# Learned estimates of DFT results (not calculations)

## Be(0001)–Mo$_{2}$N(100) interface
ML-r²SCAN+rVV10 results
remark: this method failed a lab check
work of interfacial separation per unit area: 3.3 J m-2

## Cd(0001) on CaO(110) (rock salt structure)
ML-r²SCAN+rVV10 results
remark: this method failed a lab check
work of interfacial separation per unit area: 1.2 J m-2

## Ag(111)–LiF(001) interface
ML-r²SCAN+rVV10 results
remark: this method failed a lab check
work of interfacial separation per unit area: 0.4 J m-2

## Pd(111)–Ca-terminated CaTiO$_{3}$(010) interface
ML-r²SCAN+rVV10 results
remark: this method failed a lab check
work of interfacial separation per unit area: 1.2 J m-2

## Cd(0001)–InTaO$_{4}$($\bar{1}$11) interface
ML-r²SCAN+rVV10 results
remark: this method failed a lab check
work of interfacial separation per unit area: 0.6 J m-2

## Zn(0001)–baddeleyite-type HfO$_{2}$(001) interface
ML-r²SCAN+rVV10 results
remark: this method failed a lab check
work of interfacial separation per unit area: 0.6 J m-2

## Pt(111)–BeO(10$\bar{1}$0) interface
ML-r²SCAN+rVV10 results
remark: this method failed a lab check
work of interfacial separation per unit area: 0.8 J m-2

## NiAl(110)–Si$_{2}$N$_{2}$O(110) interface
ML-r²SCAN+rVV10 results
remark: this method failed a lab check
work of interfacial separation per unit area: 1.7 J m-2

## Bi(0001)–NiSi(210) interface
ML-r²SCAN+rVV10 results
remark: this method failed a lab check
work of interfacial separation per unit area: 1.1 J m-2

## Pt(001)–YAlO$_{3}$(100) interface
ML-r²SCAN+rVV10 results
remark: this method failed a lab check
work of interfacial separation per unit area: 1.6 J m-2

## W(110) on CaMoO4(001) (scheelite structure)
ML-r²SCAN+rVV10 results
remark: this method failed a lab check
work of interfacial separation per unit area: 1.7 J m-2

## Au(111)–Li$_{3}$PO$_{4}$(010) interface
ML-r²SCAN+rVV10 results
remark: this method failed a lab check
work of interfacial separation per unit area: 0.5 J m-2